A fitted model's guesses (not simulated directly).

[ML-r2SCAN] Cu₂Sb on top of 6H-SiC (000-1): interface energy = 1.60 J/m²
[ML-r2SCAN] Pd2Si on InGaAs2(110): interface energy = 0.85 J/m²
[ML-r2SCAN] YCu₂ on top of Si (001): interface energy = -0.35 J/m²
[ML-r2SCAN] Cr₃Ge on top of ZnSe (001): interface energy = 1.71 J/m²
[ML-r2SCAN] ScPd on Ge(001): interface energy = 0.18 J/m²
[ML-r2SCAN] PtSn₄ on top of SiGe (110): interface energy = 0.67 J/m²
[ML-r2SCAN] Zr₃Si₂ on top of Ge (110): interface energy = 0.46 J/m²
[ML-r2SCAN] HfGe on top of GaN (0001): interface energy = 0.42 J/m²
[ML-r2SCAN] Sc₃Si₅ on top of AlGaAs₂ (001): interface energy = 0.18 J/m²
[ML-r2SCAN] CaGe on top of CdZnTe₂ (110): interface energy = -0.75 J/m²
[ML-r2SCAN] TiIr₃ on top of GaAs (110): interface energy = 0.84 J/m²
[ML-r2SCAN] IrSi on top of CdS (0001): interface energy = 1.48 J/m²
[ML-r2SCAN] Au₂Pb on top of In₂AsP (001): interface energy = 0.39 J/m²
[ML-r2SCAN] RhPb on top of BeTe (001): interface energy = 0.47 J/m²
[ML-r2SCAN] K on c-BN(001): interface energy = 4.19 J/m²
[ML-r2SCAN] AuAl₂ on top of Si (110), with Ba segregated at the interface: interface energy = 0.86 J/m²